Approximate values from a learned model for known or invented materials:

We ran ML-r2SCAN on rhombohedral RbMg2InO4 (rubidium magnesium indium oxide) [R-3m] (temperature: 300) and found that its average lattice thermal conductivity κL at 300 K without isotope scattering (Boltzmann transport equation, r2SCAN) is 13.4 W/(m·K).
We ran ML-r2SCAN on monoclinic CaPbGe2O6 [C2/c] (300 K) and found that its isotopically pure κph is 2.05 W/(m·K).
When tetragonal In4AlP5 (indium aluminum phosphide) [I-4] is calculated with ML-r2SCAN, the average lattice thermal conductivity κL at 300 K without isotope scattering (Boltzmann transport equation, r2SCAN) is 32.4 W/(m·K).
We ran ML-r2SCAN on rhombohedral Bi2MnGeS6 [R3] (300 K) and found that its isotopically pure κph is 1.27 W/(m·K).